Estimates for ideal, clean interfaces

formula, functional, remark, ideal work of separation [J/m2]
NaCl-type TbTe (100)/hexagonal LiPd (10-10), estimated r2SCAN+rVV10, -, 1.9
cubic TaN (100)/hexagonal YCu5 (10-10), estimated r2SCAN+rVV10, -, 2.49
hexagonal PdTe (10-10)/orthorhombic Ag2SO4 (001), estimated r2SCAN+rVV10, this method failed a lab check: work of separation, 0.54
hexagonal AlB2 (0001)/4H SiC (0001)A, estimated r2SCAN+rVV10, this method failed a lab check: work of separation, 3.97